Surrogate-model predictions

At the surrogate HSE06 level, the C_N-Ni_B pair in h-BN shows a binding energy (positive if they attract) (C_N(-1) + Ni_B(-1) → C_N–Ni_B(-2)) of -0.65 eV.